formula; method; remark; result
amorphous Hf61Al14Zr13Ta12 oxide; ML-r2SCAN+rVV10; a learned potential made the glass; ρ 8.15 g cm⁻³
rhombohedral Ga₃PO₇ (11-20)/tetragonal Sr₄P₂O (001) stack, lattice match 2; ML-r2SCAN+rVV10 with HSE06 band edges; -; valence band step from Sr₄P₂O to Ga₃PO₇ -3.54 eV